Calculated results with some random noise added

With approximate HSE06, we obtain for a Si atom occupying an Al site beside C in place of one O atom in alpha-Al2O3 (R-3c) an energy gain upon C_O(+1) + Si_Al(+1) → C_O–Si_Al(+2) of 0.56 eV.

With approximate HSE06, we obtain for a nearest-neighbor pair of O substituting for N and Mg in place of one Si atom in beta-Si3N4 a binding energy (attraction positive) for Mg_Si(0) + O_N(+1) → Mg_Si–O_N(+1) of 2.11 eV.